ML estimates for known or invented materials (not first-principles results).

Crystal & Symmetry & System & Functional & Remark & Result \\
\hline
In$_3$Ta$_7$Ba$_{14}$O$_{36}$ & R-3m, rhombohedral & neutral Ta-site vacancy (V$_\text{Ta}$), Ta-rich & ML-r2SCAN & - & defect formation energy 15.04 eV \\
low-temperature Ru$_2$Ge$_3$ & - & Ge and Ru on each other's sites, charge: 0 & ML-r2SCAN & - & energy to exchange two nearby atoms 4.56 eV \\
iron-scandium-tungsten amorphous alloy (48 at.% Fe, 33 at.% Sc and 19 at.% W) & - & - & ML-r2SCAN & a learned potential made the glass; the modulus is about 15% above a fully relaxed glass's & Young's modulus 92 GPa \\
largely disordered AlIr on Al$_2$O$_3$, with 4.5 interfacial O atoms per nm² & - & - & ML-r2SCAN & a learned potential made the glass & unrelaxed work of separation 3.56 J/m² \\
2L-CoMoTe$_4$ & - & - & ML-r2SCAN+rVV10 & this method failed a lab check & work of separation 0.410 J/m² \\
Ir/GaN(10-10) Schottky junction & - & - & ML-r2SCAN with HSE06 band edges & this method failed a lab check & electron barrier 1.48 eV \\
C$_8$F$_{12}$Br$_2$ & C2/c, monoclinic & - & ML-r2SCAN+rVV10 & - & mean electron mass 3.2 m_e \\
B$_{15}$H$_{12}$O$_4$ & P3m1, trigonal & - & ML-r2SCAN+rVV10 & - & mean electron mass 4.9 m_e \\
PbRhSm(010) slab & Pnma, orthorhombic & - & ML-r2SCAN & - & surface energy 1.08 J/m2 \\
ScSr$_4$KO$_6$ & R-3m, rhombohedral & - & ML-r2SCAN & - & shear modulus 56 GPa \\
BeSiAsP & I2$_1$2$_1$2$_1$, orthorhombic & at 300 K & ML-r2SCAN & - & isotopically pure lattice thermal conductivity 95 W/(m K) \\
Ba$_{10}$Zn$_3$Te$_2$W$_3$O$_{28}$ & R3, rhombohedral & Ba-site vacancy (V$_\text{Ba}$), in the growth that favours it most & ML-r2SCAN with HSE06 band edges & further charges may be stable & formation energy with Fermi level in mid gap 1.32 eV \\
amorphous Ta86Ge14 oxide & - & - & ML-r2SCAN+rVV10 & a learned potential made the glass & Young's modulus 89 GPa \\
Ca2GaAlO6 & P1 & at 300 K & ML-r2SCAN & - & isotopically pure lattice thermal conductivity 4.9 W/(m K) \\
CuYBaTe$_3$ & Cmcm, orthorhombic & Cu-site Fe (Fe$_\text{Cu}$), in the growth that favours it most & ML-r2SCAN+rVV10 with HSE06 band edges & further charges may be stable & formation energy with Fermi level in mid gap 0.60 eV \\
InBO$_3$(010) slab & C2/c, monoclinic & - & ML-r2SCAN & - & ionization energy 6.88 eV \\
Ni$_2$Li$_2$Ge$_2$O$_9$(201) slab & Pbcn, orthorhombic & - & ML-r2SCAN & - & surface energy 1.30 J/m2 \\
Fe(110)–rutile-type SnO$_2$(100) interface & - & - & ML-r2SCAN+rVV10 with HSE06 band edges & - & electron barrier -0.39 eV \\
CrRb$_2$F$_8$ & Pnma, orthorhombic & - & ML-r2SCAN and r2SCAN+rVV10 & - & electronic permittivity 2.64 \\
a-Si$_{19.8}$Ta$_{14.9}$O$_{41.8}$N$_{23.5}$ & - & - & ML-HSE06 & a learned potential made the glass & estimated gap with tail states 3.25 eV \\
SrCa2PdF8 & Cc & - & ML-r2SCAN+U & without LO-TO splitting & top optical phonon 501 cm-1 \\
MoGaLaO$_6$ & Pna2$_1$, orthorhombic & - & ML-r2SCAN & - & energy of formation -2.62 eV/atom \\
interface of InAlSb (In fraction 0.25) with InGaSb (In fraction 0.125) on a (110) InAs substrate & - & - & ML-HSE06 + spin-orbit coupling & this method failed a lab check & electron barrier from the first layer into the second -0.35 eV \\
CuNi4 & I4/m & (121) surface & ML-r2SCAN & - & adsorption energy of H by r2SCAN -0.61 eV \\